These calculated values have been blurred a little, so none is exact

At the approximate hybrid DFT (HSE06) level, the point defect Zr<sub>Al</sub> in α-Al<sub>2</sub>O<sub>3</sub> shows a transition level ε(1+/0) measured from the VBM of 6.31 eV.